Estimates, from a fitted model

ML-estimated formation energy [eV atom⁻¹]:
Ta3W: -0.05
Ag3P: 0.03
Si2P2O: -1.02
Mo2N3: -0.33
K2YBr2Cl3: -2.34
MgAs2: -0.41
Bi2NiSO7 (No. 61): -1.42
Li2Eu: -0.03
Cs2LiCeCl6: -2.49
RbAsO3 (No. 14): -1.78
Li4CaN2: -0.56
Na2Yb5B3O13: -3.24
Li1.67In0.33: -0.18
Zn0.96Ca0.04O: -1.85